Estimates, from a fitted model

For each compound: ML-estimated bandgap [eV]; ML-estimated average atomic volume [Å³]; ML-estimated thermal conductivity [W/m·K]; ML-estimated enthalpy of formation from the elements [eV per atom]; ML-estimated melting point [kelvin]
CsNdGeS$_4$ | 3.29, 28.0, 0.9, -1.52, 1326
Fe$_{0.7}$Cu$_{0.3}$Se | 0.38, 21.2, 4.8, -0.37, 1140
SmMg0.9Zn0.1PO [P4/nmm] | 2.21, 17.57, 3.1, -2.33, 2012
HgPN$_2$ | 2.72, 13.29, 6.5, -0.18, 1006
TlZnSBrO$_4$ | 4.60, 18.50, 1.0, -1.46, 834
Co$_4$Si$_2$Se$_3$O$_7$ | 2.31, 14.22, 3.2, -1.61, 1381
K$_{0.94}$Na$_{0.06}$F | 10.35, 18.91, 3.9, -2.95, 1059
Lu$_{0.5}$Gd$_{0.5}$PO$_4$ | 7.77, 11.97, 5.5, -3.37, 1868
Sr2Mn3MoRu3O16 | 1.09, 12.97, 2.4, -1.98, 1494
AlAs$_{0.8}$P$_{0.2}$O$_4$ | 6.40, 13.56, 4.3, -2.46, 1235
BaBiO2.99S0.01 | 1.19, 16.45, 1.6, -2.07, 1710
TlHg$_3$As$_2$Cl$_{2.8}$Br$_{0.2}$ | 1.90, 26.7, 0.43, -0.54, 624
SrNbPO$_2$ | 1.11, 15.98, 3.5, -2.47, 1860
Sb$_2$Se$_{1.2}$S$_{1.8}$ | 1.39, 25.4, 1.1, -0.27, 822
K2SCl6 | 2.53, 26.1, 1.0, -1.14, 728
ErNiNO | 1.19, 11.61, 7.4, -1.86, 1877
Ba$_6$Ga$_2$GeS$_{11}$ | 2.99, 26.5, 0.9, -1.83, 1541
GeSe$_3$ | 1.79, 27.2, 1.7, -0.23, 664
GePb$_2$S$_3$ [No. 225] | 0.63, 24.6, 1.2, -0.44, 1148
HFeSb$_2$O$_7$ | 2.66, 10.73, 6.3, -1.57, 1348
AgBa$_4$GaSe$_6$ | 2.31, 29.8, 0.65, -1.71, 1454
CeMg$_{0.01}$Zn$_{2.99}$P$_3$ | 0.42, 20.0, 3.1, -0.74, 1479
In$_2$Bi$_3$Te$_7$I | 0.63, 33.9, 0.51, -0.30, 886
Na$_{10}$Zn$_4$Si$_4$S$_{17}$ | 3.74, 21.4, 1.2, -1.20, 1125